Rough figures, taken from calculations and perturbed at random

{"compound": "wurtzite GaN", "system": "lithium at a gallium site beside lithium in place of one gallium atom", "method": "approximate HSE06", "remark": "the host may rearrange around Li_Ga–Li_Ga(0)", "association energy for Li_Ga(0) + Li_Ga(0) → Li_Ga–Li_Ga(0) [eV]": 2.06}